Estimated by a model fitted to DFT

At the surrogate r²SCAN+rVV10 level, the KMgF3(110) (cubic perovskite type)–Pd(001) interface (remark: this method failed a lab check: a work of adhesion's change between two substrates) shows a work of interfacial separation per unit area of 0.59 J/m².
At the surrogate r²SCAN+rVV10 level, the ThCu2P2(0001)/Ag2BaSnS4(010) interface shows an interface separation energy of 0.6 J/m².